Compound  Method  Remark  Static relative permittivity εr
amorphous Ta2O5–Lu2O3–BaO (48.3 mol% Ta2O5, 21.2 mol% Lu2O3, 30.5 mol% BaO)  ML-r2SCAN meta-GGA  a learned potential made the glass  15.8
amorphous Zr63Hf22La15 oxynitride with 63% N  ML-r2SCAN meta-GGA  a learned potential made the glass  28.7
amorphous Y37Se63 (at.%)  ML-r2SCAN meta-GGA  a learned potential made the glass  18.9
amorphous Si79Zn21 oxide  ML-r2SCAN meta-GGA  a learned potential made the glass  4.94